Surrogate-model predictions for possibly hypothetical materials (not calculations)

We ran ML-r2SCAN+rVV10 on amorphous silicon tungsten oxynitride (W/(Si+W) = 0.17, N/(N+O) = 0.31) (remark: a learned potential made the glass) and found that its Young's modulus (Y) is 106 GPa.
We ran ML-r²SCAN on Ca₀.₅₁Mg₀.₄₉ glass (remark: a learned potential made the glass; the modulus is about 15% above a fully relaxed glass's) and found that its Young's modulus (Y) is 23 GPa.
When amorphous zirconium oxynitride (N/(N+O) = 0.32) is calculated with ML-r2SCAN+rVV10 (remark: a learned potential made the glass), the Young's modulus (Y) is 150 GPa.
When amorphous boron-nitrogen-hydrogen (28 at.% B, 30 at.% N and 42 at.% H, 2.542 g/cc) is calculated with ML-r2SCAN+rVV10 (remark: a learned potential made the glass), the Young's modulus (Y) is 333 GPa.
When amorphous silicon niobium zinc oxynitride (Nb/(Si+Nb+Zn) = 0.25, Zn/(Si+Nb+Zn) = 0.12, N/(N+O) = 0.9) is calculated with ML-r2SCAN+rVV10 (remark: a learned potential made the glass), the Young's modulus (Y) is 185 GPa.
When amorphous Al₀.₄₃Ga₀.₃₅W₀.₁₈In₀.₀₄O₁.₇₇ is calculated with ML-r2SCAN+rVV10 (remark: a learned potential made the glass), the Young's modulus (Y) is 94 GPa.
We ran ML-r2SCAN+rVV10 on amorphous As₀.₆₅Se₀.₃₅ (remark: a learned potential made the glass) and found that its Young's modulus (Y) is 19 GPa.
When amorphous Ta₀.₆₉Y₀.₃₁O₂.₁₉ is calculated with ML-r2SCAN+rVV10 (remark: a learned potential made the glass), the Young's modulus (Y) is 98 GPa.
We ran ML-r2SCAN+rVV10 on amorphous Ge78Ga17P5 oxide (remark: a learned potential made the glass) and found that its Young's modulus (Y) is 48 GPa.
We ran ML-r2SCAN+rVV10 on amorphous Sn₀.₅₆Bi₀.₂Zn₀.₁₃Ta₀.₁₁O₁.₈₂ (remark: a learned potential made the glass) and found that its Young's modulus (Y) is 99 GPa.
We ran ML-r2SCAN+rVV10 on amorphous Ni88Si12 oxide (remark: a learned potential made the glass) and found that its Young's modulus (Y) is 100 GPa.
We ran ML-r2SCAN+rVV10 on amorphous P47Ge30La19Sr4 oxide (remark: a learned potential made the glass) and found that its Young's modulus (Y) is 55 GPa.
When amorphous Ni58H42 at 2.168 g/cm³ is calculated with ML-r2SCAN+rVV10 (remark: a learned potential made the glass), the Young's modulus (Y) is 135 GPa.
When amorphous W₀.₆Si₀.₂₇Mg₀.₁₃O₂.₄₇ is calculated with ML-r2SCAN+rVV10 (remark: a learned potential made the glass), the Young's modulus (Y) is 43 GPa.
When Co₀.₇₂Ta₀.₂₂Hf₀.₀₆ glass is calculated with ML-r²SCAN (remark: a learned potential made the glass; the modulus is about 15% above a fully relaxed glass's), the Young's modulus (Y) is 163 GPa.
When amorphous Fe65B25Ni10 is calculated with ML-r²SCAN (remark: a learned potential made the glass; the modulus is about 15% above a fully relaxed glass's), the Young's modulus (Y) is 183 GPa.
When amorphous N58La32Zn10 oxide is calculated with ML-r2SCAN+rVV10 (remark: a learned potential made the glass), the Young's modulus (Y) is 50 GPa.
We ran ML-r2SCAN+rVV10 on amorphous silicon aluminum oxynitride (Al/(Si+Al) = 0.15, N/(N+O) = 0.76) (remark: a learned potential made the glass) and found that its Young's modulus (Y) is 218 GPa.
We ran ML-r2SCAN+rVV10 on amorphous Pb92Ni8 oxide (remark: a learned potential made the glass) and found that its Young's modulus (Y) is 31 GPa.
When amorphous yttrium silicon oxynitride (Si/(Y+Si) = 0.38, N/(N+O) = 0.18) is calculated with ML-r2SCAN+rVV10 (remark: a learned potential made the glass), the Young's modulus (Y) is 109 GPa.
We ran ML-r2SCAN+rVV10 on amorphous aluminum silicon boron magnesium oxynitride (Si/(Al+Si+B+Mg) = 0.3, B/(Al+Si+B+Mg) = 0.19, Mg/(Al+Si+B+Mg) = 0.15, N/(N+O) = 0.18) (remark: a learned potential made the glass) and found that its Young's modulus (Y) is 112 GPa.
We ran ML-r2SCAN+rVV10 on amorphous Ga₀.₉₇Y₀.₀₃O₁.₅ (remark: a learned potential made the glass) and found that its Young's modulus (Y) is 117 GPa.
We ran ML-r2SCAN+rVV10 on amorphous Ge44B35Al21 oxide (remark: a learned potential made the glass) and found that its Young's modulus (Y) is 50 GPa.
When amorphous Zn₀.₇₈Ca₀.₂₂O is calculated with ML-r2SCAN+rVV10 (remark: a learned potential made the glass), the Young's modulus (Y) is 81 GPa.
When amorphous Si₀.₆₃Ta₀.₂Y₀.₁₇O₂.₀₂ is calculated with ML-r2SCAN+rVV10 (remark: a learned potential made the glass), the Young's modulus (Y) is 72 GPa.
We ran ML-r2SCAN+rVV10 on amorphous Sb₀.₃₄Te₀.₅₈Se₀.₀₈ (remark: a learned potential made the glass) and found that its Young's modulus (Y) is 21 GPa.
When amorphous Ge₀.₂₃As₀.₂S₀.₅₇ is calculated with ML-r2SCAN+rVV10 (remark: a learned potential made the glass), the Young's modulus (Y) is 18 GPa.
We ran ML-r2SCAN+rVV10 on amorphous Y69Zr31 oxide (remark: a learned potential made the glass) and found that its Young's modulus (Y) is 121 GPa.
When amorphous Zn52Fe48 oxide is calculated with ML-r2SCAN+rVV10 (remark: a learned potential made the glass), the Young's modulus (Y) is 92 GPa.
We ran ML-r2SCAN+rVV10 on amorphous Cu53Bi38Nb9 oxide (remark: a learned potential made the glass) and found that its Young's modulus (Y) is 54 GPa.
When amorphous Si44Zr34Ca17Zn5 oxide is calculated with ML-r2SCAN+rVV10 (remark: a learned potential made the glass), the Young's modulus (Y) is 87 GPa.
We ran ML-r2SCAN+rVV10 on amorphous silicon yttrium oxynitride (Y/(Si+Y) = 0.4, N/(N+O) = 0.36) (remark: a learned potential made the glass) and found that its Young's modulus (Y) is 121 GPa.